Values estimated by a neural network for materials that may not exist (not first-principles results).

We ran ML-r²SCAN on Ba on InAlAs2(110) and found that its interfacial energy is -2.0 J/m^2.
When the AlN (000-1)/TaTe2 interface is calculated with ML-r²SCAN, the interfacial energy is 1.9 J/m^2.
We ran ML-r²SCAN on Ni2Ga3 on ZnO(10-10) and found that its interfacial energy is 1.3 J/m^2.
When Y2C on Ge(111) is calculated with ML-r²SCAN, the interfacial energy is -1.0 J/m^2.